Surrogate-model predictions

We ran ML-r²SCAN on tetragonal LaBi(PSe4)2 [I-4m2, no. 119] and found that its largest harvesting figure is 1.4 GPa.